Estimates from a network trained on simulations (not first-principles results):

Formula & Space group & Theory & Hole polaron effective mass [m_e] \\
\hline
wurtz-stannite CdAg₂GeS₄ & - & ML-r2SCAN+rVV10 and r2SCAN & 1.04 \\
BiCuSrOSe₂ & P2₁/m & ML-r²SCAN & 2.97 \\
Sr2Nb9InO26 & P212121 & ML-r²SCAN & 12.3 \\
Rh₁₆Al₄Li₃NaO₃₂ & P1 & ML-r²SCAN & 6.0 \\
AlFeCu₂Se₄ & I4̄2m & ML-r2SCAN+rVV10 and r2SCAN & 0.76 \\
copper magnesium tin sulfide & I4̄2m & ML-r2SCAN+rVV10 and r2SCAN & 0.85 \\
ZrHf₂La₆Te₄Se₂N₆ & P1̄ & ML-r²SCAN & 0.67 \\
ThLa₄Te₂SN₄ & C2/m & ML-r²SCAN & 1.41 \\